These calculated values have been blurred a little, so none is exact

Compound & Symmetry & System & Theory & Remark & Diffusion barrier (along [0 0 1]) [eV] \\
\hline
HfO2 & Pca21 & Cr migration by the interstitial mechanism, polar orthorhombic, charge 0, unpaired electrons: 2 & approximate HSE06 & If the spin changes on the way, to 4 unpaired electrons, the barrier in r2SCAN could be as low as 1.75 eV; If the spin changes on the way, to 4 unpaired electrons, the barrier in HSE06 could be as low as 1.60 eV & 2.29 \\